# ML estimates for real and hypothetical materials (not first-principles results)

Calculations on trigonal Ca₂MnHf₃O₉ (space group P-3, No. 147) with ML-r2SCAN meta-GGA yield a maximum local magnetic moment of 4.1 μ_B.
With ML-r2SCAN meta-GGA, we obtain for orthorhombic AlZn₂Ga₂Cu₂ (space group Cmmm, No. 65) a R(650 nm) of 71.0 %.
Calculations on rhombohedral Rb₃Y₃HfS₈ (space group R-3m, No. 166) with ML-r²SCAN+rVV10 yield an E_coh of 5.25 eV per atom.
With ML-r²SCAN+U, we obtain for CaTeO3 (space group P21) (at 300 K) a phonon frequency below which 50% of the heat is carried of 32.0 cm⁻¹.
Calculations on tetragonal LaPdGa₅ (space group P4/mmm, No. 123) with ML-r2SCAN meta-GGA yield a dielectric loss factor ε″ at 633 nm wavelength of 26.9.
With ML-r2SCAN meta-GGA, we obtain for Ag4Ru5Au (space group P4/mmm) a spin polarization ratio at the Fermi level of -7 %.
Calculations on Tb3MnGaS7 (space group P63) (at 300 K) with ML-r2SCAN meta-GGA yield a heat-capacity-weighted anharmonic linewidth (% of frequency) of 2.39.
Calculations on RbZnBe3F9 (space group P-6c2) with ML-r2SCAN meta-GGA yield an effective longitudinal optical phonon frequency of 49.3 meV.
Calculations on La3NiRhS7 (space group P63) with ML-r²SCAN and HSE06 yield a max. shear d coefficient of 30.0 pC/N.
Calculations on orthorhombic Gd₃SiON₃H₂ (space group Cmc2₁, No. 36) with ML-r2SCAN meta-GGA yield an energy separation between the two highest valence bands of 0.111 eV.
Calculations on Ba2RhAl3 (space group P63/mmc) with ML-r2SCAN meta-GGA yield an ε2^inter(0.75 eV) of 31.7.
Calculations on SrAgGa (space group Imm2) with ML-r2SCAN meta-GGA yield a density of 6.04 g/cm^3.
Calculations on monoclinic Ca₄Pb₄O₁₁ (space group Pm, No. 6) with ML-r²SCAN + spin-orbit coupling yield a spin-splitting parameter α of the valence band of 0.1206 eV Å.
Calculations on the (10-4) facet of monoclinic ordered CdSiSb₀.₅As₁.₁₂₅P₀.₃₇₅ (space group P2₁/c, No. 14) (from the bulk band edges) with ML-HSE06 hybrid DFT yield an EA of 3.89 eV.
With ML-HSE06 hybrid DFT, we obtain for monoclinic Tl₂Sb₃Br₈ (space group C2/m, No. 12) an estimated Eg (with SOC) of 1.62 eV.
With ML-r²SCAN and r²SCAN+rVV10, we obtain for orthorhombic CsAuS₄ (space group P2₁2₁2₁, No. 19) a sub-bandgap reflectance of 0.144.